Sr(GaH4)2 (space group Pbcn)
functional: ML-r²SCAN
remark: without LO-TO splitting
highest optical phonon frequency at Γ: 1949 cm^-1

AgPdAuO4 (space group Imma)
functional: ML-r²SCANh
remark: without LO-TO splitting
highest optical phonon frequency at Γ: 627 cm^-1

BaNiBi₇Au₇O₃₁ (space group Cc)
functional: ML-r²SCAN+U
remark: without LO-TO splitting
highest optical phonon frequency at Γ: 694 cm^-1

Rb2TiV3O10 (space group P21/c)
functional: ML-r²SCAN+U
remark: without LO-TO splitting
highest optical phonon frequency at Γ: 1009 cm^-1